These calculated values have been blurred a little, so none is exact

Crystal; System; Method; Remark; Result
3C-SiC; N–vacancy pair moving on the C sublattice, 1+ charge state; approximate hybrid DFT (HSE06); -; migration energy (Em) for three-dimensional transport 4.07 eV
cuprite Cu₂O; Laᵢ migration, 3+ charge state; approximate DFT (r2SCAN); The lowest form's or the saddle's largest moves, in the smaller cell and then in HSE06, add up to over 0.8 Å, so HSE06's value is less sure; migration energy (Em) for three-dimensional transport 0.7 eV
rhombohedral LaAlO₃; Caᵢ migration, 2+ charge state; approximate hybrid DFT (HSE06); -; migration barrier Em in the [1 2 1̄] direction 1.49 eV
garnet Y₃Al₅O₁₂; Pᵢ migration, 1- charge state; approximate hybrid DFT (HSE06); In r2SCAN a form with the displaced host atom further from the guest, or the host further rearranged, lies up to 0.3 eV below the lowest compact form; migration energy (Em) for three-dimensional transport 0.95 eV